AgTiF5 [C2/c], at 300 K
functional: ML-DFT (r2SCAN)
isotopically pure lattice thermal conductivity: 1.04 W/(m K)

Zn2SnSiP4 [I-4]
functional: ML-DFT (r2SCAN)
electronic permittivity by r2SCAN: 10.0

film of ScPtSb(110) on YInO3(11-20)
functional: ML-r²SCAN+rVV10
remark: this method failed a lab check
work of separation: 1.49 J/m²

NbO2F [Cc]
functional: ML-DFT (r2SCAN)
electronic permittivity: 4.26

Hf3SnO8 [P1, triclinic]
functional: ML-hybrid DFT (HSE06)
electronic permittivity: 4.24

SiC [R3m, rhombohedral], P atom occupying a Si lattice site (P_Si)
functional: an ML model of the study of a defect (r²SCAN, against HSE06's band edges)
remark: further charges may be stable
defect's formation energy in mid-gap, under the growth that favours it: -0.09 eV

amorphous ZrLaOxNy (Zr:La = 75:25, O:N = 57:43)
functional: ML-r²SCAN+rVV10
remark: a learned potential made the glass
Young's modulus: 121 GPa

MoRh on amorphous HfSiO4 with 7 O/nm² between them
functional: ML-DFT (r2SCAN)
remark: a learned potential made the glass
unrelaxed work of separation: 1.33 J/m²

NaCaSb [P4/nmm, tetragonal], (001) face
functional: ML-DFT (r2SCAN)
ionization potential: 3.24 eV

Y2MgS4 [Cmmm]
functional: ML-r²SCAN+rVV10
remark: without LO-TO splitting
top optical phonon: 330 cm⁻¹

Immm CsO(010) on I-42d MgGeP2(101)
functional: ML-r²SCAN+rVV10 with HSE06 band edges
valence offset (film less substrate): 0.10 eV

Ba4Sr4Zn9Ag3 [R-3m, rhombohedral]
functional: ML-DFT (r2SCAN)
bulk modulus: 27.0 GPa

La0.5Y0.5Al0.5Sc0.5O3/LaLuO3 heterojunction, (001) orientation, at the in-plane lattice constant of SrTiO3
functional: an ML model of a dielectric-dependent hybrid + SOC
remark: this method failed a lab check
electron barrier from the first layer into the second: 0.37 eV

I4/mcm Ir3Si(101) on Pm-3m Mg3NF3(100)
functional: ML-r²SCAN+rVV10
remark: this method failed a lab check
work of separation: 1.48 J/m²

film of BaCl2(100) on Lu2Si2O7(110)
functional: ML-r²SCAN+rVV10
remark: this method failed a lab check
work of separation: 0.69 J/m²

Pt2Ga3/GaN(0001) Schottky contact
functional: ML-r²SCAN with HSE06 band edges
remark: this method failed a lab check
electron barrier: 1.07 eV

La5Al3Ti3O18 [P-1, triclinic]
functional: ML-hybrid DFT (HSE06)
remark: without LO-TO splitting
top optical phonon: 821 cm⁻¹

Fr2NbBr4Cl2 [I4/mmm, tetragonal]
functional: ML-r²SCAN+rVV10
energy of formation: -1.73 eV per atom

RbHfZr2TaN5 [R3m, rhombohedral]
functional: ML-DFT (r2SCAN)
energy of formation: -1.52 eV per atom

amorphous Bi66B22Al12 oxide
functional: ML-r²SCAN+rVV10
remark: a learned potential made the glass
density: 7.23 g/cm³

BaZn3O4 [P3m1, trigonal]
functional: ML-DFT (r2SCAN)
static permittivity: 12.8

ThB2C2 [P4/mbm, tetragonal], (210) face
functional: ML-DFT (r2SCAN)
adsorption energy of H by r2SCAN: -0.82 eV

CuCd2GaS4 [I-4, tetragonal]
functional: ML-DFT (r2SCAN)
energy of formation: -0.75 eV per atom

monolayer PtSe2/Ti(0001) interface
functional: ML-r²SCAN+rVV10 with HSE06 band edges
remark: this method failed a lab check
electron barrier: 1.52 eV